ML-HSE predicts that orthorhombic NiMnGeO4 in No. 74 has an electronic dielectric constant of 4.08. ML-HSE gives triclinic NaIn11SnTe6P8 in No. 2 an electronic dielectric constant of 9.1. ML-r²SCAN predicts that trigonal Al2CrIn2WO12 in No. 163 has an electronic dielectric constant of 6.28. ML-HSE predicts that orthorhombic YMg2VN4 in No. 31 has an electronic dielectric constant of 5.30.